Estimates, from a fitted model

# ML-estimated band gap [eV]; ML-estimated formation enthalpy per atom [eV atom⁻¹]; ML-estimated rigidity [gigapascals]; ML-estimated thermal conductivity [W/m·K]; ML-estimated θ_D [kelvins]
AlBi2Au3S4Cl10: 1.86, -0.74, 7.5, 0.490, 140
H17Sr5.6Ca0.4BF2: 4.42, -0.9, 22.8, 1.77, 390
Ag7.6Li0.4SiO6: 1.95, -0.8, 17.8, 1.03, 210
Mg(NH3)2Br2: 5.62, -0.80, 12.5, 1.86, 290
Te0.54Se0.46: 0.93, -0.02, 14.4, 1.62, 160
Er3V6WN3O27: 2.75, -2.3, 29.9, 1.96, 350
Ba6InS12B3: 2.92, -1.6, 17.9, 0.88, 220
Ho0.9985Ce0.0015AlO3: 7.77, -3.8, 124, 6.8, 600
Rb2Hg3I8: 2.53, -0.74, 5.5, 0.290, 91
Br9Fe3ILi: 1.94, -0.8, 7.0, 1.06, 140
CdBiSeO: 0.99, -0.8, 23.9, 0.97, 190
Pr0.95Nd0.05OBr: 4.65, -3.3, 32.5, 2.00, 260
Mn2FeO5: 1.26, -1.9, 65, 5.0, 530
PbNCl: 2.84, -0.34, 16.2, 1.21, 170
Ag2Cu(MoO4)2 (P-1): 2.25, -1.4, 19.1, 1.12, 250
Cs4Ag2Rh3Cl15: 1.90, -1.3, 9.4, 0.452, 160